ML-r²SCAN on a learned potential's paths predicts that interstitial phosphorus (P_{i}) diffusion in PON3H6 (P2_1/c, no. 14) (ion charge: 2, path: the easiest) has a migration barrier of 0.8 eV.
ML-r2SCAN gives Zr13Pt11Cu2Sn13 (R3) a bulk modulus of 139 GPa.